Surrogate-model predictions

[ML-predicted DFT-HSE06] alpha-quartz SiO₂, Cr–As complex (Crᵢ–As_Si) (remark: shallow levels aren't counted): E_CBM - E(+/0) = 3.49 eV